These calculated values have been blurred a little, so none is exact

With approximate HSE06, we obtain for the tantalum-vacancy pair (Ta$_\text{Hf}$–V$_\text{Zr}$) in ordered Hf$_{0.5}$Zr$_{0.5}$O$_2$ [Pc] (ordered alloy) (remark: Ta_Hf–v_Zr can rearrange into a lower defect; v_Zr can rearrange into a lower defect) a binding energy (positive if they attract) (Ta_Hf(0) + v_Zr(-4) → Ta_Hf–v_Zr(-4)) of 0.61 eV.

With approximate HSE06, we obtain for an indium atom occupying a zirconium lattice site (In$_\text{Zr}$) in monoclinic ZrO$_2$ (remark: the host may rearrange around In_Zr(+1)) a transition level below conduction band (+1/0) of 4.92 eV.

With approximate HSE06, we obtain for the arsenic-silicon pair (As$_\text{Si}$–Si$_\text{C}$) in 4H-SiC (remark: As_Si–Si_C(+1) can rearrange into a lower defect; As_Si–Si_C can rearrange into a lower defect) a transition level above valence band (+1/-1) of 3.39 eV.

Calculations on Si migration by the vacancy mechanism in In2O3 [Ia-3] (bixbyite, on In's site, paired with a vacancy of In, charge -2) with approximate HSE06 yield a migration barrier (in all three dimensions) of 2.23 eV.

Calculations on C on Ge's site next to N on Ge's site in diamond-cubic Ge [Fd-3m] with approximate HSE06 yield a transition level below conduction band (-2/-3) of -0.11 eV.

With approximate HSE06, we obtain for the fluorine-nitrogen pair (F$_\text{O}$–N$_\text{O}$) in ZnO a binding energy (positive if they attract) (F_O(+1) + N_O(-1) → F_O–N_O(0)) of 0.55 eV.

Calculations on the fluorine-nitrogen pair (F$_\text{O}$–N$_\text{O}$) in zircon-type HfSiO$_4$ with approximate HSE06 yield a transition level above valence band (+1/0) of 1.7 eV.

Calculations on the scandium-vacancy pair (Sc$_\text{Hf}$–V$_\text{O}$) in polar orthorhombic HfO$_2$ [Pca2$_1$] with approximate HSE06 yield a transition level above valence band (+1/0) of 3.85 eV.

Calculations on the phosphorus-oxygen pair (P$_\text{Si}$–O$_\text{i}$) in zinc blende Si$_{0.5}$Ge$_{0.5}$ (ordered alloy) with approximate HSE06 (remark: P_Si–O_i(+1) can rearrange into a lower defect; P_Si(+1) can rearrange into a lower defect) yield a binding energy (positive if they attract) (P_Si(+1) + O_i(0) → P_Si–O_i(+1)) of 0.28 eV.

Calculations on the lanthanum-vacancy pair (La$_\text{Sr}$–V$_\text{Sr}$) in tetragonal SrTiO$_3$ [I4/mcm] with approximate HSE06 (remark: sensitive to the host's soft mode; the perfect host can distort, which the reference lacks; the host may rearrange around v_Sr(0)) yield a binding energy (positive if they attract) (between neutral defects) of 2.36 eV.

Calculations on the germanium-nitrogen pair (Ge$_\text{Al}$–N$_\text{O}$) in α-Al$_2$O$_3$ [R-3c] with approximate HSE06 yield a binding energy (positive if they attract) (Fermi level at mid-gap) of 1.48 eV.

With approximate HSE06, we obtain for the calcium-yttrium pair (Ca$_\text{Al}$–Y$_\text{Al}$) in AlN a binding energy (positive if they attract) (Ca_Al(+1) + Y_Al(0) → Ca_Al–Y_Al(+1)) of 0.28 eV.

Calculations on the nitrogen-nitrogen pair (N$_\text{O}$–N$_\text{O}$) in rhombohedral perovskite LaAlO$_3$ with approximate HSE06 yield a binding energy (positive if they attract) (N_O(0) + N_O(0) → N_O–N_O(0)) of 0.9 eV.

Calculations on the iron-hafnium pair (Fe$_\text{Ga}$–Hf$_\text{Ga}$) in monoclinic Ga$_2$O$_3$ with approximate HSE06 yield a binding energy (positive if they attract) (Fe_Ga(0) + Hf_Ga(+1) → Fe_Ga–Hf_Ga(+1)) of 0.31 eV.

With approximate HSE06, we obtain for the nitrogen-yttrium pair (N$_\text{O}$–Y$_\text{Ge}$) in alpha-quartz GeO$_2$ [P3$_1$21] (remark: N_O–Y_Ge can rearrange into a lower defect; Y_Ge can rearrange into a lower defect) a binding energy (positive if they attract) (N_O(0) + Y_Ge(0) → N_O–Y_Ge(0)) of 1.34 eV.

Calculations on the tin-carbon pair (Sn$_\text{C}$–C$_\text{i}$) in cubic diamond (C) with approximate HSE06 (remark: Sn_C–C_i(+1) may not be converged) yield a binding energy (positive if they attract) (Sn_C(0) + C_i(+1) → Sn_C–C_i(+1)) of 1.49 eV.